Crystal, Space group, Functional, Degree of spin polarization of the current [%]
ReCoZnTi4Y, I4mm, ML-r²SCAN, 10
InIrMg2Sr, P4/mmm, ML-r²SCAN, 20
Ru3VTi4, I4/mmm, ML-r²SCAN, -18
Mo3Sn2ReTa5Sc6, Cm, ML-r²SCAN, 4
In2Ni9Sn, P4/mmm, ML-r²SCAN, 24
Zr3CCo8, R3m, ML-r²SCAN, 32
GaPtIr, P3m1, ML-r²SCAN, 9
TlUSe2, R-3m, ML-r²SCAN+rVV10, 98
IrHf3Ca2, C2/c, ML-r²SCAN, 4
Co2ZnAu5, P42/m, ML-r²SCAN, 56
Cu3Tl2Te6, C2/m, ML-r²SCAN+rVV10, 9
Ir6Ge, Pmc2_1, ML-r²SCAN, 8
Pd16In3Mn2Sc10Se, F-43m, ML-r²SCAN, 1
Ag8V4La3Ca21, Cmmm, ML-r²SCAN+rVV10, -10
Fe4NbAs2, P4_2/mnm, ML-r²SCAN, 22
Mg23Ce6As, Fm-3m, ML-r²SCAN, -11